These calculated values have been blurred a little, so none is exact

crystal; symmetry; case; functional; remark; result
MgO; -; B_Mg–Li_Mg; approximate HSE; at or just beyond a band edge in HSE06; transition level ε(-/2-) measured from the VBM 5.99 eV
alpha-quartz SiO2; No. 154; C_Si–Sn_Si; approximate HSE; -; transition level ε(+/0) measured from the VBM 0.91 eV
C-type Y2O3; -; V_O–V_Y; approximate HSE; the host may rearrange around v_O–v_Y(+2); pairing energy (energy released on pairing) for (V_O–V_Y)^•• formed from V_O^•• + V_Y^× 1.92 eV
alpha-Al2O3; -; C_Al–C_O; approximate HSE; "C_Al–C_O(+5) may not be converged; the host may rearrange around C_Al–C_O(+4); the host may rearrange around C_Al–C_O(+5); a level of C_Al–C_O may be missing"; transition level ε(5+/4+) measured from the VBM 1.12 eV
monoclinic HfO2; P21/c; O vacancy; approximate HSE; -; transition level ε(0/-) measured down from the CBM 0.36 eV
wurtzite AlN; P63mc; O on N's site next to interstitial N; approximate HSE; -; pairing energy (energy released on pairing) for (O_N–N_i)^× formed from O_N^• + N_i′ 1.16 eV
GaN; -; Mn_Ga–Si_Ga; approximate HSE; -; pairing energy (energy released on pairing) for neutral defects 1.71 eV
beta-Ga2O3; No. 12; Cl_O–S_O; approximate HSE; -; transition level ε(3+/+) measured from the VBM 1.41 eV